Estimated by a model fitted to DFT

Crystal; Functional; W_sep [J/m^2]
hexagonal Zr(0001) covered by hexagonal YGa2(10-11); ML-r2SCAN+rVV10; 2.9